compound, space group, method, incompressibility [GPa]
Zn3FeSc4, P4/mmm, ML-DFT (r2SCAN), 80
MgTi2B2F12, P3c1, ML-r²SCAN+rVV10, 27.2
MgSn18S41, P1, ML-r²SCAN+rVV10, 28.2
AgPr2Si3, Imm2, ML-DFT (r2SCAN), 91
Ta3BiSb2Ru3, F-43m, ML-DFT (r2SCAN), 181
Au2V, Immm, ML-DFT (PBEsol), 174
Ba2In3Al5, P-4m2, ML-DFT (r2SCAN), 49.5
GaInNp3Na6Te11, P-1, ML-DFT (r2SCAN), 27.0
BeGeB2N4, I-42m, ML-DFT (r2SCAN), 284
Y4N2BiSb, P-6m2, ML-DFT (r2SCAN), 95
Al7GeO4Ti4, R3m, ML-DFT (r2SCAN), 139
Bi2AcO4Br, P4/mmm, ML-DFT (r2SCAN), 65
AuH3NH3AsO2·H2O, P21, ML-r²SCAN+rVV10, 23.4
Zn4O3S, Pmm2, ML-r²SCAN+rVV10, 127
CaAg3I3, C2/m, ML-r²SCAN+rVV10, 18.8
Ir3Co3Cr2, Amm2, ML-DFT (r2SCAN), 207
AlSc2Pd6, P42/mnm, ML-DFT (r2SCAN), 152
Ni5Fe5Rb3K2F30, I4/mmm, ML-r²SCAN+U, 67
In4Mg8CSb3, P-3m1, ML-DFT (r2SCAN), 47.8
GaPt2Zr2Sb, I-42d, ML-r²SCAN+rVV10, 151
W5Ta6Ti, Amm2, ML-DFT (r2SCAN), 237
Sr2AlCu5Ir2Rh, P-6m2, ML-DFT (r2SCAN), 111
Al4PtIrY2, I4/mmm, ML-DFT (r2SCAN), 106
YZrGa6, P3m1, ML-DFT (PBEsol), 88
Re3Zn2O12, Cmm2, ML-DFT (r2SCAN), 29.9
BiRb2F6, P21/c, ML-DFT (r2SCAN), 18.2
Y9N, C2/m, ML-DFT (r2SCAN), 46.3
Sn4Sc3Sb3O20, Cmm2, ML-DFT-LDA, 204
HgZn2Se3, Cc, ML-r²SCAN+rVV10, 63
Pt6Zr2HfO18, C2, ML-r²SCAN+U, 187
Ga2Fe2MgSc, Pm, ML-DFT (r2SCAN), 86
VMnCu6Se8, F-43m, ML-DFT (r2SCAN), 42.3